Surrogate-model predictions for known or invented materials (not simulated directly):

Within ML-r2SCAN meta-GGA, In6Ni3Pt2Au [R3m, rhombohedral] is found to have an interband part of Im ε(ω) at a photon energy of 2 eV of 15.3.
Li2PtSi [F-43m, cubic] was studied in ML-r2SCAN meta-GGA, where its interband part of Im ε(ω) at a photon energy of 2 eV equals 2.56.
GaNb3Ta2 [P4/mmm, tetragonal] was studied in ML-r2SCAN meta-GGA, where its interband part of Im ε(ω) at a photon energy of 2 eV equals 23.4.
Within ML-r2SCAN meta-GGA, La3Au4Zn7 [C2/m, monoclinic] is found to have an interband part of Im ε(ω) at a photon energy of 2 eV of 19.1.
Within ML-r2SCAN meta-GGA, Sr2Cu4AuGe3 [P-4m2, tetragonal] is found to have an interband part of Im ε(ω) at a photon energy of 2 eV of 13.1.
Within ML-r2SCAN meta-GGA, Mg2Pd4Sb3As [P-4m2] is found to have an interband part of Im ε(ω) at a photon energy of 2 eV of 8.2.
Within ML-r2SCAN meta-GGA, LaPt2Ga [R-3m, rhombohedral] is found to have an interband part of Im ε(ω) at a photon energy of 2 eV of 13.3.
Within ML-r2SCAN meta-GGA, Sr2MgCu2 [Immm, orthorhombic] is found to have an interband part of Im ε(ω) at a photon energy of 2 eV of 7.6.
Within ML-r2SCAN meta-GGA, LuPtAgAu [I-4m2, tetragonal] is found to have an interband part of Im ε(ω) at a photon energy of 2 eV of 19.4.
Within ML-r2SCAN meta-GGA, ThCo2ZnC [P4/mmm, tetragonal] is found to have an interband part of Im ε(ω) at a photon energy of 2 eV of 20.9.
SmPdGe [P1, triclinic] was studied in ML-r2SCAN meta-GGA, where its interband part of Im ε(ω) at a photon energy of 2 eV equals 17.7.
Sr2MgAl2NiAg [Amm2, orthorhombic] was studied in ML-r2SCAN meta-GGA, where its interband part of Im ε(ω) at a photon energy of 2 eV equals 15.0.
Cs5Hg19 [I4/m, tetragonal] was studied in ML-r2SCAN meta-GGA, where its interband part of Im ε(ω) at a photon energy of 2 eV equals 9.4.
Within ML-r2SCAN meta-GGA, MnAuIn [P-62m, hexagonal] is found to have an interband part of Im ε(ω) at a photon energy of 2 eV of 21.0.
LaIn6Ga3CoNi4 [P3m1, trigonal] was studied in ML-r2SCAN meta-GGA, where its interband part of Im ε(ω) at a photon energy of 2 eV equals 22.2.
LaHfCu10 [Pmmm, orthorhombic] was studied in ML-r2SCAN meta-GGA, where its interband part of Im ε(ω) at a photon energy of 2 eV equals 12.4.
Within ML-r2SCAN meta-GGA, YPd2W2Al [Cmmm, orthorhombic] is found to have an interband part of Im ε(ω) at a photon energy of 2 eV of 21.6.
LaNiZnGe2 [I-4m2, tetragonal] was studied in ML-r2SCAN meta-GGA, where its interband part of Im ε(ω) at a photon energy of 2 eV equals 17.5.
Ta2MoGaO [P4/mmm, tetragonal] was studied in ML-r2SCAN meta-GGA, where its interband part of Im ε(ω) at a photon energy of 2 eV equals 24.2.
TiNiCuZn [F-43m, cubic] was studied in ML-r2SCAN meta-GGA, where its interband part of Im ε(ω) at a photon energy of 2 eV equals 17.9.
Within ML-r2SCAN meta-GGA, Mn3Ga [P4mm, tetragonal] is found to have an interband part of Im ε(ω) at a photon energy of 2 eV of 18.6.
V2Cu2P3 [C2/m, monoclinic] was studied in ML-r2SCAN meta-GGA, where its interband part of Im ε(ω) at a photon energy of 2 eV equals 19.6.
Sr3Ag2Al7 [R-3m, rhombohedral] was studied in ML-r2SCAN meta-GGA, where its interband part of Im ε(ω) at a photon energy of 2 eV equals 19.0.
Ti3Bi2Zn3 [P-62m, hexagonal] was studied in ML-r2SCAN meta-GGA, where its interband part of Im ε(ω) at a photon energy of 2 eV equals 19.4.
Sc4IrAs3 [Pmmm, orthorhombic] was studied in ML-r2SCAN meta-GGA, where its interband part of Im ε(ω) at a photon energy of 2 eV equals 13.7.
NiRhAlIn [Pmmm, orthorhombic] was studied in ML-r2SCAN meta-GGA, where its interband part of Im ε(ω) at a photon energy of 2 eV equals 11.3.
Within ML-r2SCAN meta-GGA, Li2Y6N7 [R-3, rhombohedral] is found to have an interband part of Im ε(ω) at a photon energy of 2 eV of 1.65.
Within ML-r2SCAN meta-GGA, Ir9P2Sb [R-3, rhombohedral] is found to have an interband part of Im ε(ω) at a photon energy of 2 eV of 32.2.
Within ML-r2SCAN meta-GGA, BaMgPdSn2 [P4/nmm, tetragonal] is found to have an interband part of Im ε(ω) at a photon energy of 2 eV of 10.8.
Within ML-r2SCAN meta-GGA, Zr5InGe3 [P63/mcm, hexagonal] is found to have an interband part of Im ε(ω) at a photon energy of 2 eV of 20.4.
MgNbPdZn [F-43m, cubic] was studied in ML-r2SCAN meta-GGA, where its interband part of Im ε(ω) at a photon energy of 2 eV equals 20.1.
Ti9Zn4IrPt6 [P4/mmm, tetragonal] was studied in ML-r2SCAN meta-GGA, where its interband part of Im ε(ω) at a photon energy of 2 eV equals 21.9.